{"formula": "P21/c Pb2O3(10-1) on Ia-3 Mg3P2(110)", "xc": "ML-r²SCAN+rVV10", "remark": "this method failed a lab check", "work of separation [J/m²]": 2.34}
{"formula": "R-3m NaHF2(11-20) on Pm-3m LaPd3(110)", "xc": "ML-r²SCAN+rVV10", "remark": "this method failed a lab check", "work of separation [J/m²]": 0.98}
{"formula": "PtSi(101) (Pnma)/Co2FeGa(111) (Fm-3m) interface", "xc": "ML-r²SCAN+rVV10", "remark": "this method failed a lab check", "work of separation [J/m²]": 4.23}
{"formula": "CdTe(110) (F-43m)/InP(100) (F-43m) interface", "xc": "ML-r²SCAN+rVV10", "remark": "this method failed a lab check", "work of separation [J/m²]": 0.80}
{"formula": "TlAlF4(001) (P4/mmm)/Cu2O(110) (Pn-3m) interface", "xc": "ML-r²SCAN+rVV10", "remark": "this method failed a lab check", "work of separation [J/m²]": 0.71}
{"formula": "YSi(111) (Cmcm)/AgCuS(010) (Cmcm) interface", "xc": "ML-r²SCAN+rVV10", "remark": "this method failed a lab check", "work of separation [J/m²]": 1.72}
{"formula": "Hf(0001) (P6_3/mmc)/AlNbO4(20-1) (C2/m) interface, coincidence cell 4", "xc": "ML-r²SCAN+rVV10", "remark": "this method failed a lab check", "work of separation [J/m²]": 1.98}
{"formula": "Fm-3m NaF(100) on F-43m SiC(100)", "xc": "ML-r²SCAN+rVV10", "remark": "this method failed a lab check", "work of separation [J/m²]": 0.65}
{"formula": "Y3TaO7(100) (C222_1)/Cu3NbSe4(110) (P-43m) interface", "xc": "ML-r²SCAN+rVV10", "remark": "this method failed a lab check", "work of separation [J/m²]": 1.05}
{"formula": "CdF2(110) (Fm-3m)/AlSb(110) (F-43m) interface", "xc": "ML-r²SCAN+rVV10", "remark": "this method failed a lab check", "work of separation [J/m²]": 1.60}
{"formula": "SrBiO3(010) (P2_1/c)/ZrSiO4(110) (I4_1/amd) interface", "xc": "ML-r²SCAN+rVV10", "remark": "this method failed a lab check", "work of separation [J/m²]": 1.77}
{"formula": "BaPd(010) (Cmcm)/AlP(110) (F-43m) interface", "xc": "ML-r²SCAN+rVV10", "remark": "this method failed a lab check", "work of separation [J/m²]": 0.99}
{"formula": "Ti(0001) (P6_3/mmc)/Mg2SiO4(100) (Pnma) interface", "xc": "ML-r²SCAN+rVV10", "remark": "this method failed a lab check", "work of separation [J/m²]": 1.59}
{"formula": "Ta2AlC(0001) (P6_3/mmc)/Al2O3(0001) (R-3c) interface", "xc": "ML-r²SCAN+rVV10", "remark": "this method failed a lab check", "work of separation [J/m²]": 1.83}
{"formula": "Pnna BiNbO4(010) on F-43m GaAs(110)", "xc": "ML-r²SCAN+rVV10", "remark": "this method failed a lab check", "work of separation [J/m²]": 0.52}
{"formula": "TaBO4(100) (I4_1/amd)/Mg(0001) (P6_3/mmc) interface", "xc": "ML-r²SCAN+rVV10", "remark": "this method failed a lab check", "work of separation [J/m²]": 1.44}
{"formula": "PtCoO2(0001) (R-3m)/NaScO2(10-14) (R-3m) interface", "xc": "ML-r²SCAN+rVV10", "remark": "this method failed a lab check", "work of separation [J/m²]": 1.92}
{"formula": "NiAl(110) (Pm-3m)/Nb5Se4(110) (I4/m) interface", "xc": "ML-r²SCAN+rVV10", "remark": "this method failed a lab check", "work of separation [J/m²]": 1.40}
{"formula": "W(110) (Im-3m)/K2O(111) (Fm-3m) interface", "xc": "ML-r²SCAN+rVV10", "remark": "this method failed a lab check", "work of separation [J/m²]": 0.53}
{"formula": "SnSe(100) (Pnma)/NaI(100) (Fm-3m) interface", "xc": "ML-r²SCAN+rVV10", "remark": "this method failed a lab check", "work of separation [J/m²]": 0.27}
{"formula": "ZrSiS(001) (P4/nmm)/PrMg2(100) (Fd-3m) interface", "xc": "ML-r²SCAN+rVV10", "remark": "this method failed a lab check", "work of separation [J/m²]": 1.41}
{"formula": "NaBr(100) (Fm-3m)/BAs(110) (F-43m) interface", "xc": "ML-r²SCAN+rVV10", "remark": "this method failed a lab check", "work of separation [J/m²]": 0.18}
{"formula": "PrMg(110) (Pm-3m)/Hf3Al3C5(0001) (P6_3/mmc) interface", "xc": "ML-r²SCAN+rVV10", "remark": "this method failed a lab check", "work of separation [J/m²]": 2.27}
{"formula": "AlB2(0001) (P6/mmm)/CuAlS2(101) (I-42d) interface", "xc": "ML-r²SCAN+rVV10", "remark": "this method failed a lab check", "work of separation [J/m²]": 1.08}